Estimates for ideal, clean interfaces

Within ML-predicted r2SCAN+rVV10, P-62m Yb3Si5(10-11) on Fm-3m LiCl(100) (remark: this method failed a lab check: work of separation) is found to have a work of separation of 0.5 J/m².
Within ML-predicted r2SCAN+rVV10, the fluorite-type NiSi2 (110)–Pt3Sn (111) interface (remark: this method has passed no lab check, and failed one on pairs that react) is found to have a work of separation of 2.9 J/m².
orthorhombic LaScO3 (100) grown on tetragonal PbTiO3 (100) was studied in ML-predicted r2SCAN+rVV10, where its work of separation equals 1.9 J/m².
Within ML-predicted r2SCAN+rVV10, cubic ZrRu (110) grown on trigonal IrGe4 (10-11) is found to have a work of separation of 3.3 J/m².
Within ML-predicted r2SCAN+rVV10, Pnma Ni2Ge(101) on I41/amd ThCl4(100) (remark: this method failed a lab check: work of separation) is found to have a work of separation of 0.4 J/m².
Within ML-predicted r2SCAN+rVV10, fcc Pd (100) grown on hexagonal Y5Ge3 (10-10) is found to have a work of separation of 4.2 J/m².
Within ML-predicted r2SCAN+rVV10, Fd-3m NdMg2(111) on P63mc GaN(0001)B (remark: this method failed a lab check: work of separation) is found to have a work of separation of 3.6 J/m².
hexagonal Re (0001) grown on chalcopyrite AgAlTe2 (101) was studied in ML-predicted r2SCAN+rVV10 (remark: this method failed a lab check: work of separation), where its work of separation equals 2.1 J/m².
Within ML-predicted r2SCAN+rVV10, orthorhombic ZnSb (010) grown on cubic ZnFe2O4 (110) is found to have a work of separation of 1.1 J/m².
Within ML-predicted r2SCAN+rVV10, cubic ZrN (100) grown on wurtz-stannite AgCd2GaS4 (100) (remark: this method failed a lab check: work of separation) is found to have a work of separation of 1.3 J/m².
cubic Sc3InN (110) grown on C15 MgCu2 (100) was studied in ML-predicted r2SCAN+rVV10, where its work of separation equals 2.5 J/m².
Within ML-predicted r2SCAN+rVV10, cubic PbSe (100) grown on tetragonal RbN3 (101) is found to have a work of separation of 0.2 J/m².
Within ML-predicted r2SCAN+rVV10, tetragonal InBi (001) grown on cubic TiC (100) is found to have a work of separation of 0.7 J/m².
Within ML-predicted r2SCAN+rVV10, MAX-phase Zr2InN (0001) grown on hexagonal BN (0001) (remark: this method failed a lab check: work of separation) is found to have a work of separation of 0.5 J/m².
C15 NdMg2 (111) grown on cubic InAs (110) was studied in ML-predicted r2SCAN+rVV10 (remark: this method failed a lab check: work of separation), where its work of separation equals 1.9 J/m².
tetragonal MoO2 (001) grown on trigonal Li2CeP2 (0001) was studied in ML-predicted r2SCAN+rVV10 (remark: this method failed a lab check: work of separation), where its work of separation equals 1 J/m².
Within ML-predicted r2SCAN+rVV10, orthorhombic Nb2C (100) grown on tetragonal Pt3Ge (211) is found to have a work of separation of 4.2 J/m².
Within ML-predicted r2SCAN+rVV10, Cu3Au-type PaIr3 (110) grown on hexagonal InGaO3 (11-20) (remark: this method failed a lab check: work of separation) is found to have a work of separation of 3 J/m².
I4/mcm CoSn2(100) on Pm-3m ThTe(110) was studied in ML-predicted r2SCAN+rVV10, where its work of separation equals 1.7 J/m².
cubic TmAu (111) grown on hexagonal NbSe2 (0001) was studied in ML-predicted r2SCAN+rVV10, where its work of separation equals 2 J/m².
orthorhombic MgGeN2 (100) grown on rhombohedral GeTe (11-20) was studied in ML-predicted r2SCAN+rVV10, where its work of separation equals 0.9 J/m².
Within ML-predicted r2SCAN+rVV10, hexagonal Pt2B (0001) grown on hexagonal Sc5Si3 (0001) is found to have a work of separation of 3.9 J/m².
Within ML-predicted r2SCAN+rVV10, MAX-phase V2GaC (0001) grown on rhombohedral PtTe (0001) is found to have a work of separation of 2.6 J/m².
orthorhombic LaRh (010) grown on rhombohedral Ca2PI (10-14) was studied in ML-predicted r2SCAN+rVV10 (remark: this method failed a lab check: work of separation), where its work of separation equals 0.7 J/m².